Surrogate-model predictions

bulk 2H-WSe2, Nb on the W sublattice and Ta at a site normally held by W on neighbouring sites / ML-estimated HSE06 (remark: shallow levels aren't counted) / E_C − ε(-1/-2) 1.05 eV
HfZrO4 (Pc), Ge on Hf's site next to In on Hf's site, an ordered alloy / estimated HSE06 (remark: shallow levels aren't counted) / -1/-3 level below the conduction band minimum 1.22 eV
θ-Al2O3, As on O's site next to interstitial C / estimated HSE06 (remark: shallow levels aren't counted) / ε(-2/-3) measured down from the conduction band edge 0.75 eV
alpha-quartz SiO2 (P3221), Na on Si's site next to interstitial Cu / ML-estimated HSE06 (remark: shallow levels aren't counted) / ε(+3/+2) measured down from the conduction band edge 7.77 eV
wurtzite BeO, nearest-neighbour configuration of Nb substituting for Be and Te on the O sublattice / surrogate HSE06 (remark: shallow levels aren't counted) / +2/+1 thermodynamic level below the CBM 5.94 eV
silicon, single Cl interstitial and the Na interstitial side by side / surrogate HSE06 (remark: shallow levels aren't counted) / +1/0 thermodynamic level below the CBM 0.28 eV
4H-SiC, C_i defect as a nearest neighbour of Sb substituting for C / estimated HSE06 (remark: shallow levels aren't counted) / depth of the +2/+1 level below the CBM 1.97 eV
bixbyite In2O3, Fe on In's site next to Ni on In's site / ML-estimated HSE06 (remark: shallow levels aren't counted) / transition level below conduction band (+2/+1) 2.37 eV